Neural-network predictions for possibly hypothetical materials:

Task: estimate the ML-r²SCAN+rVV10 with HSE06 band edges result for the CoSi2(110)–single-layer BiOCl interface (remark: this method failed a lab check).
Answer: Φ_Bn -0.02 eV

Q: What does ML-r²SCAN+rVV10 with HSE06 band edges give for the Sb(01-12)–single-layer SnO interface (remark: this method failed a lab check)?
A: The Φ_Bn is 1.90 eV.

Task: estimate the ML-r²SCAN+rVV10 with HSE06 band edges result for the Pt(110)–single-layer GaS interface (remark: this method failed a lab check).
Answer: Φ_Bn 1.03 eV

Task: estimate the ML-r²SCAN+rVV10 with HSE06 band edges result for the TiN(100)–single-layer ZrSe2 interface (remark: this method failed a lab check).
Answer: Φ_Bn 0.18 eV